Rough figures, taken from calculations and perturbed at random

Calculations on Sn incorporated on the Zn sublattice complexed with Sn incorporated on the Zn sublattice in wurtzite ZnO with approximate hybrid DFT (HSE06) yield a pairing energy (> 0 is attractive) for (Sn_Zn-Sn_Zn) (q = +2) formed from Sn_Zn (q = +1) + Sn_Zn (q = +1) of -0.16 eV.

With approximate hybrid DFT (HSE06), we obtain for a vacancy on the Si sublattice complexed with F incorporated on the C sublattice in 4H-SiC [P6₃mc] (remark: v_Si can rearrange into a lower defect) a pairing energy (> 0 is attractive) for (F_C-V_Si) (q = +1) formed from F_C (q = +1) + V_Si (q = 0) of 4.36 eV.

With approximate hybrid DFT (HSE06), we obtain for an O self-interstitial complexed with W incorporated on the Hf sublattice in HfZrO₄ [Pc] (ordered alloy) a pairing energy (> 0 is attractive) for (W_Hf-Oᵢ) (q = +2) formed from W_Hf (q = +2) + Oᵢ (q = 0) of 0.31 eV.

Calculations on an O self-interstitial complexed with Hf incorporated on the Al sublattice in alpha-Al₂O₃ [R3̄c] with approximate hybrid DFT (HSE06) yield a pairing energy (> 0 is attractive) for (Hf_Al-Oᵢ) (q = +1) formed from Hf_Al (q = +1) + Oᵢ (q = 0) of 0.69 eV.